Machine-learning estimates, not calculations

ML-estimated r²SCAN+rVV10 run on TaN(101̄0) (P6̄m2) on top of orthorhombic FeAl₆(001) finished: work of separation per unit area = 2.07 J/m²
ML-estimated r²SCAN+rVV10 run on hexagonal Pm(0001) on top of hexagonal In₂Se₃(101̄0) (remark: this method failed a lab check: work of separation) finished: work of separation per unit area = 2.44 J/m²
ML-estimated r²SCAN+rVV10 run on hexagonal LaZn₅(0001) on top of cubic ZrRu(111) finished: work of separation per unit area = 3.73 J/m²
ML-estimated r²SCAN+rVV10 run on rhombohedral Ba₂NF(011̄2) on top of tetragonal TlInSe₂(100) finished: work of separation per unit area = 0.43 J/m²
ML-estimated r²SCAN+rVV10 run on cubic VIr₃(110) on top of rhombohedral NdAlO₃(101̄4) (remark: this method failed a lab check: work of separation) finished: work of separation per unit area = 2.34 J/m²
ML-estimated r²SCAN+rVV10 run on cubic Cu(110) on top of cubic YSe(100) finished: work of separation per unit area = 1.6 J/m²
ML-estimated r²SCAN+rVV10 run on cubic Ag(111) on top of orthorhombic Ba₂ZnBi₂(011) (remark: this method failed a lab check: work of separation) finished: work of separation per unit area = 1.19 J/m²
ML-estimated r²SCAN+rVV10 run on cubic PaN(100) on top of orthorhombic ZrO₂(110) (remark: this method failed a lab check: work of separation) finished: work of separation per unit area = 1.88 J/m²
ML-estimated r²SCAN+rVV10 run on Pm-3m LiTl(100) on P63/mmc Co(10-10) finished: work of separation per unit area = 2.19 J/m²
ML-estimated r²SCAN+rVV10 run on P4/nmm PaAs2(001) on I4/mcm W2B(001) finished: work of separation per unit area = 4.11 J/m²
ML-estimated r²SCAN+rVV10 run on hexagonal Cr₂AlC(0001) on top of cubic LaMg(111) finished: work of separation per unit area = 2.98 J/m²
ML-estimated r²SCAN+rVV10 run on CuAu(101) on top of HfO₂(1̄11) (baddeleyite structure) (remark: this method failed a lab check: a work of adhesion's change between two substrates) finished: interface separation energy = 0.86 J/m²
ML-estimated r²SCAN+rVV10 run on cubic Li(110) on top of hexagonal C(0001) finished: work of separation per unit area = 0.81 J/m²
ML-estimated r²SCAN+rVV10 run on Pnma Ca2Ge(001) on R-3m KLaO2(10-14) finished: work of separation per unit area = 0.67 J/m²
ML-estimated r²SCAN+rVV10 run on cubic SrS(100) on top of orthorhombic Ba₃P₄(100) finished: work of separation per unit area = 0.4 J/m²
ML-estimated r²SCAN+rVV10 run on V(110) on top of Mo-ended Mo₃Si(110) (A15 type) (remark: this method has passed no lab check, and failed one on pairs that react) finished: interface separation energy = 5.35 J/m²